Machine-learning estimates, not calculations

When I4/mmm SrGa4(101) on P-62m TaN(10-10) is calculated with estimated r2SCAN+rVV10, the work of separation is 2.79 J/m². When BaAg₂(011) on an Er₂O₂Se(011̄1) substrate is calculated with estimated r2SCAN+rVV10 (remark: this method failed a lab check: work of separation), the work of separation is 0.91 J/m². When SrSn(001) on a CuSbS₂(001) substrate is calculated with estimated r2SCAN+rVV10 (remark: this method failed a lab check: work of separation), the work of separation is 1.04 J/m². We ran estimated r2SCAN+rVV10 on Hf₂Ge(211) on a Ho(0001) substrate and found that its work of separation is 2.82 J/m².